Rough figures, taken from calculations and perturbed at random

approximate HSE06 run on C (Fd-3m), N on C's site next to S on C's site (remark: N_C–S_C(-1) has rearranged away from the named sites) finished: charge-state transition level (-/+) under the CBM = 1.08 eV
approximate HSE06 run on GaN (gallium nitride), lithium replacing gallium neighboring iron replacing gallium finished: charge-state transition level (-/0) under the CBM = 2.41 eV
approximate HSE06 run on wurtzite AlN (P63mc), O on N's site finished: charge-state transition level (-/+) under the CBM = 0.37 eV
approximate HSE06 run on baddeleyite-type hafnia, interstitial lithium neighboring lanthanum replacing hafnium (remark: some electrons of La_Hf–Li_i(-1) may be the host's own; some electrons of La_Hf–Li_i(-2) may be the host's own) finished: charge-state transition level (2-/-) under the CBM = 0.51 eV
approximate HSE06 run on Si (silicon), interstitial carbon neighboring a substitutional tin atom finished: charge-state transition level (-/0) under the CBM = 0.38 eV
approximate HSE06 run on zinc-blende ZnSe (F-43m), In on Zn's site next to a vacancy of Se finished: charge-state transition level (-/+) under the CBM = 0.71 eV
approximate HSE06 run on β-silicon nitride, titanium replacing silicon neighboring carbon replacing silicon (remark: some electrons of C_Si–Ti_Si(-4) may be the host's own; C_Si–Ti_Si(-4) may not be converged) finished: charge-state transition level (4-/3-) under the CBM = 0.12 eV
approximate HSE06 run on sinoite (disilicon dinitride oxide), carbon replacing nitrogen neighboring carbon replacing nitrogen finished: charge-state transition level (0/2+) under the CBM = 6.32 eV